Rough figures, taken from calculations and perturbed at random

* alpha-quartz SiO<sub>2</sub>, pair made of silicon-site carbon and oxygen-site sulfur: approximate HSE06 hybrid DFT (remark: C_Si–S_O(-2) can rearrange into a lower defect; some electrons of C_Si–S_O(-2) may be the host's own; C_Si–S_O can rearrange into a lower defect; the host may rearrange around C_Si–S_O(-2)) ε(−1/−2) − E<sub>v</sub> 7.11 eV
* theta-Al<sub>2</sub>O<sub>3</sub>, pair made of aluminum-site hafnium and an interstitial hydrogen atom: approximate HSE06 hybrid DFT ε(+2/0) − E<sub>v</sub> 4 eV
* InGaZnO4 (space group P2/m), Si on Ga's site next to a vacancy of In, an ordered alloy: approximate HSE06 hybrid DFT (remark: Si_Ga–v_In(+1) can rearrange into a lower defect; the host may rearrange around Si_Ga–v_In(+1); Si_Ga–v_In can rearrange into a lower defect) ε(+1/−1) − E<sub>v</sub> 0.8 eV
* zinc blende GaP (space group F-43m), pair made of phosphorus-site sulfur and phosphorus-site tellurium: approximate HSE06 hybrid DFT (remark: the host may rearrange around S_P–Te_P(0)) ε(+2/0) − E<sub>v</sub> 1.47 eV
* β-Ga<sub>2</sub>O<sub>3</sub>, pair made of gallium-site beryllium and gallium-site lithium: approximate HSE06 hybrid DFT ε(−1/−2) − E<sub>v</sub> 1.68 eV
* diamond cubic Si (space group Fd-3m), As on Si's site next to Se on Si's site: approximate HSE06 hybrid DFT (remark: at or just beyond a band edge in HSE06) ε(+2/+1) − E<sub>v</sub> 0.02 eV
* 4H-SiC (space group P63mc), P on Si's site next to a vacancy of Si: approximate HSE06 hybrid DFT (remark: P_Si–v_Si(+1) can rearrange into a lower defect; P_Si–v_Si can rearrange into a lower defect) ε(+1/0) − E<sub>v</sub> 0.77 eV
* Hf1 O2 (space group Pca2<sub>1</sub>), pair made of oxygen-site nitrogen and hafnium-site strontium: approximate HSE06 hybrid DFT (remark: the host may rearrange around N_O–Sr_Hf(+3)) ε(+3/+2) − E<sub>v</sub> 1.68 eV
* cubic Y<sub>2</sub>O<sub>3</sub>, pair made of yttrium-site calcium and oxygen-site nitrogen: approximate HSE06 hybrid DFT ε(+3/+2) − E<sub>v</sub> 1.47 eV
* tetragonal SrTiO<sub>3</sub> (space group I4/mcm), pair made of titanium-site aluminum and titanium-site magnesium: approximate HSE06 hybrid DFT (remark: sensitive to the host's soft mode; the perfect host can distort, which the reference lacks) ε(−1/−3) − E<sub>v</sub> 1.12 eV
* Hf1 O4 Zr1 (space group Pc), pair made of zirconium-site aluminum and hafnium-site titanium, ordered arrangement of the alloy atoms: approximate HSE06 hybrid DFT ε(−2/−3) − E<sub>v</sub> 4.99 eV
* wurtzite GaN, nitrogen self-interstitial: approximate HSE06 hybrid DFT ε(+1/0) − E<sub>v</sub> 1.79 eV